Values estimated by a neural network.

We ran ML-DFT (r2SCAN) on Ti6Zn9Pt2CuCd2 (P4mm) and found that its estimated band gap is 0.00 eV. We ran ML-DFT (r2SCAN) on Cu6Zn6In (Pnma, orthorhombic) and found that its estimated band gap is 0.00 eV. We ran ML-DFT (r2SCAN) on Ti9Co2Cu3Ru12 (Cm, monoclinic) and found that its estimated band gap is 0.00 eV. When K2Pb(SO4)2 (R-3m) is calculated with ML-DFT (r2SCAN), the estimated band gap is 5.22 eV.